Estimates, from a fitted model

Each compound, then its ML-estimated smallest direct gap [electron volts]
Cs2.96Tl0.04Bi2Cl9: 3.71
Ba4ZnGe2S9: 3.40
P3RhSi3: 1.79
Te0.04C0.96: 2.62
Sm3Tl2Fe4O13: 2.15
Ni0.93Cr0.07WO4: 2.84
BaRb3O2: 1.68
KBaAsO4 (Pnma, #62): 6.28
BaSiP2 (Pna21, #33): 1.94
In9Ga2Sb11: 0.43
Si0.084Ge0.8375Al0.0535Sn0.025: 0.89
Eu3Ag2Si2Se8: 2.14
K3RbOs2O9: 1.00
Sr8NbCoSn3O18: 3.41
AgHo0.3Nd0.7Te2: 1.20
MnAl2PtF6 (P1, #1): 3.77
La0.5Bi1.5S3: 1.38
NdZn3P3: 1.46
TaAg3Se4: 2.59
Cs2AgBiBr2.3I3.7: 2.19
AgGeRhSe4: 0.87
FeI2Se2BrCl4: 1.93
Ge2HgSi2: 0.81
CsCrO2: 3.03